These calculated values have been blurred a little, so none is exact

| crystal | space group | case | method | remark | result |
|---|---|---|---|---|---|
| c-silicon | - | defect pair of a substitutional nitrogen atom and a substitutional nitrogen atom | approximate HSE06 | - | complex binding energy (positive = bound) for neutral pair from neutral constituents 2.45 eV |
| monoclinic gallium oxide | - | defect pair of a chlorine substitutional on oxygen and a calcium substitutional on gallium | approximate HSE06 | - | complex binding energy (positive = bound) for Ca<sub>Ga</sub><sup>-1</sup> + Cl<sub>O</sub><sup>+1</sup> -> (Ca<sub>Ga</sub>-Cl<sub>O</sub>)<sup>0</sup> 0.13 eV |
| tetragonal SrTiO3 | I4/mcm | F on O's site next to Nb on Ti's site | approximate HSE06 | sensitive to the host's soft mode; the perfect host can distort, which the reference lacks | complex binding energy (positive = bound) for neutral pair from neutral constituents -0.58 eV |
| carbon | Fd-3m | defect pair of a substitutional tin atom and a substitutional germanium atom | approximate HSE06 | Ge_C–Sn_C(+2) may not be converged | complex binding energy (positive = bound) for Ge<sub>C</sub><sup>0</sup> + Sn<sub>C</sub><sup>0</sup> + 2 h⁺ -> (Ge<sub>C</sub>-Sn<sub>C</sub>)<sup>+2</sup> -1.64 eV |
| 2H-molybdenum disulfide | - | defect pair of a hydrogen interstitial and a titanium substitutional on molybdenum | approximate HSE06 | - | complex binding energy (positive = bound) for Ti<sub>Mo</sub><sup>-1</sup> + H<sub>i</sub><sup>+1</sup> -> (Ti<sub>Mo</sub>-H<sub>i</sub>)<sup>0</sup> 0.58 eV |
| rhombohedral lanthanum aluminate | - | defect pair of a nitrogen substitutional on oxygen and a hafnium substitutional on aluminum | approximate HSE06 | Hf_Al–N_O(+5) is lower with its parts further apart; Hf_Al–N_O(+5) may not be converged | complex binding energy (positive = bound) for Hf<sub>Al</sub><sup>+1</sup> + N<sub>O</sub><sup>+4</sup> -> (Hf<sub>Al</sub>-N<sub>O</sub>)<sup>+5</sup> -1.19 eV |
| cubic boron arsenide | F-43m | defect pair of a hydrogen interstitial and a beryllium substitutional on boron | approximate HSE06 | - | complex binding energy (positive = bound) for Be<sub>B</sub><sup>-1</sup> + H<sub>i</sub><sup>-1</sup> -> (Be<sub>B</sub>-H<sub>i</sub>)<sup>-2</sup> -0.13 eV |
| wurtzite BeO | P63mc | vacancy of Be next to interstitial H | approximate HSE06 | - | complex binding energy (positive = bound) for V<sub>Be</sub><sup>0</sup> + H<sub>i</sub><sup>+1</sup> -> (V<sub>Be</sub>-H<sub>i</sub>)<sup>+1</sup> 2.19 eV |
| HZO | Pc | defect pair of a native oxygen interstitial and a hydrogen interstitial, ordered mixed crystal | approximate HSE06 | - | complex binding energy (positive = bound) for H<sub>i</sub><sup>+1</sup> + O<sub>i</sub><sup>0</sup> -> (H<sub>i</sub>-O<sub>i</sub>)<sup>+1</sup> -0.01 eV |
| diamond-cubic germanium | - | defect pair of a substitutional nitrogen atom and a substitutional aluminum atom | approximate HSE06 | - | complex binding energy (positive = bound) for neutral pair from neutral constituents 1.97 eV |
| m-hafnium oxide | - | defect pair of an yttrium substitutional on hafnium and a magnesium substitutional on hafnium | approximate HSE06 | - | complex binding energy (positive = bound) for Mg<sub>Hf</sub><sup>0</sup> + Y<sub>Hf</sub><sup>-1</sup> -> (Mg<sub>Hf</sub>-Y<sub>Hf</sub>)<sup>-1</sup> 0.31 eV |
| m-zirconia | - | defect pair of a titanium substitutional on zirconium and a hafnium substitutional on zirconium | approximate HSE06 | - | complex binding energy (positive = bound) for neutral pair from neutral constituents -0.03 eV |
| zincblende cadmium telluride | - | defect pair of a hydrogen interstitial and a silver substitutional on cadmium | approximate HSE06 | - | complex binding energy (positive = bound) for neutral pair from neutral constituents 1.9 eV |
| A-lanthanum oxide | - | defect pair of a hydrogen interstitial and a hydrogen interstitial | approximate HSE06 | - | complex binding energy (positive = bound) for Fermi level at the host's own trapped hole's level 0.09 eV |
| c-indium oxide | - | defect pair of a germanium substitutional on indium and a carbon substitutional on oxygen | approximate HSE06 | the host may rearrange around C_O–Ge_In(+5); C_O–Ge_In(+5) may not be converged; the host may rearrange around C_O(+4) | complex binding energy (positive = bound) for C<sub>O</sub><sup>+4</sup> + Ge<sub>In</sub><sup>+1</sup> -> (C<sub>O</sub>-Ge<sub>In</sub>)<sup>+5</sup> -0.99 eV |
| wurtzite zinc oxide | - | defect pair of an oxygen monovacancy and a fluorine substitutional on oxygen | approximate HSE06 | - | complex binding energy (positive = bound) for F<sub>O</sub><sup>+1</sup> + V<sub>O</sub><sup>+2</sup> -> (F<sub>O</sub>-V<sub>O</sub>)<sup>+3</sup> -0.66 eV |
| zincblende gallium arsenide | - | defect pair of a sulfur substitutional on arsenic and an arsenic antisite on the gallium site | approximate HSE06 | - | complex binding energy (positive = bound) for As<sub>Ga</sub><sup>0</sup> + S<sub>As</sub><sup>+1</sup> -> (As<sub>Ga</sub>-S<sub>As</sub>)<sup>+1</sup> 0.55 eV |
| 4H-silicon carbide | P6<sub>3</sub>mc | defect pair of a carbon monovacancy and an arsenic substitutional on silicon | approximate HSE06 | - | complex binding energy (positive = bound) for Fermi energy at the valence band edge 0.07 eV |
| rutile titanium dioxide | - | defect pair of a fluorine substitutional on oxygen and a fluorine substitutional on oxygen | approximate HSE06 | sensitive to the host's soft mode | complex binding energy (positive = bound) for neutral pair from neutral constituents 0.62 eV |
| β-Si3N4 | P63/m | P on Si's site next to a vacancy of Si | approximate HSE06 | the host may rearrange around P_Si–v_Si(0); P_Si–v_Si can rearrange into a lower defect; v_Si can rearrange into a lower defect | complex binding energy (positive = bound) for neutral pair from neutral constituents 5.4 eV |
| c-boron nitride | - | defect pair of a nitrogen monovacancy and an oxygen substitutional on nitrogen | approximate HSE06 | O_N–v_N can rearrange into a lower defect; v_N can rearrange into a lower defect | complex binding energy (positive = bound) for O<sub>N</sub><sup>+1</sup> + V<sub>N</sub><sup>-1</sup> -> (O<sub>N</sub>-V<sub>N</sub>)<sup>0</sup> 2.55 eV |
| wurtzite aluminum nitride | - | defect pair of a scandium substitutional on aluminum and a beryllium substitutional on aluminum | approximate HSE06 | - | complex binding energy (positive = bound) for Be<sub>Al</sub><sup>0</sup> + Sc<sub>Al</sub><sup>0</sup> + h⁺ -> (Be<sub>Al</sub>-Sc<sub>Al</sub>)<sup>+1</sup> 0.17 eV |
| α-alumina | - | defect pair of a copper interstitial and a gallium substitutional on aluminum | approximate HSE06 | the host may rearrange around Ga_Al–Cu_i(-1); the host may rearrange around Cu_i(-1) | complex binding energy (positive = bound) for Ga<sub>Al</sub><sup>0</sup> + Cu<sub>i</sub><sup>-1</sup> -> (Ga<sub>Al</sub>-Cu<sub>i</sub>)<sup>-1</sup> 1.91 eV |
| low quartz (silica) | - | defect pair of a hydrogen interstitial and a phosphorus substitutional on silicon | approximate HSE06 | P_Si–H_i(+2) is lower with its parts further apart | complex binding energy (positive = bound) for Fermi energy at the valence band edge -1.52 eV |
| disilicon dinitride oxide | Cmc2<sub>1</sub> | defect pair of an oxygen antisite on the nitrogen site and an oxygen antisite on the nitrogen site | approximate HSE06 | the host may rearrange around O_N–O_N(0) | complex binding energy (positive = bound) for neutral pair from neutral constituents 2.37 eV |
| IGZO | P2/m | defect pair of a tin substitutional on indium and a nitrogen substitutional on oxygen, ordered mixed crystal | approximate HSE06 | N_O–Sn_In(+5) may not be converged; N_O(+4) may not be converged | complex binding energy (positive = bound) for N<sub>O</sub><sup>+4</sup> + Sn<sub>In</sub><sup>+1</sup> -> (N<sub>O</sub>-Sn<sub>In</sub>)<sup>+5</sup> -1.05 eV |
| zircon-type hafnium silicate | - | defect pair of a lanthanum substitutional on hafnium and a boron substitutional on silicon | approximate HSE06 | - | complex binding energy (positive = bound) for B<sub>Si</sub><sup>+1</sup> + La<sub>Hf</sub><sup>-1</sup> -> (B<sub>Si</sub>-La<sub>Hf</sub>)<sup>0</sup> 1.15 eV |
| B1 magnesium oxide | - | defect pair of a titanium substitutional on magnesium and an aluminum substitutional on magnesium | approximate HSE06 | - | complex binding energy (positive = bound) for Al<sub>Mg</sub><sup>+1</sup> + Ti<sub>Mg</sub><sup>0</sup> + e⁻ -> (Al<sub>Mg</sub>-Ti<sub>Mg</sub>)<sup>0</sup> 0.56 eV |
| zincblende zinc selenide | - | defect pair of a selenium monovacancy and a chlorine substitutional on selenium | approximate HSE06 | the host may rearrange around Cl_Se–v_Se(-1) | complex binding energy (positive = bound) for Cl<sub>Se</sub><sup>+1</sup> + V<sub>Se</sub><sup>0</sup> + 2 e⁻ -> (Cl<sub>Se</sub>-V<sub>Se</sub>)<sup>-1</sup> 0.76 eV |
| wurtzite gallium nitride | - | defect pair of a gallium monovacancy and a boron substitutional on gallium | approximate HSE06 | B_Ga–v_Ga can rearrange into a lower defect | complex binding energy (positive = bound) for Fermi energy at the conduction band edge 0.53 eV |
| alpha-SnO | P4/nmm | interstitial H next to interstitial H | approximate HSE06 | - | complex binding energy (positive = bound) for Fermi energy at the valence band edge -0.2 eV |
| zincblende zinc sulfide | - | defect pair of a zinc monovacancy and a silver substitutional on zinc | approximate HSE06 | Ag_Zn–v_Zn can rearrange into a lower defect | complex binding energy (positive = bound) for Fermi energy at the conduction band edge -0.93 eV |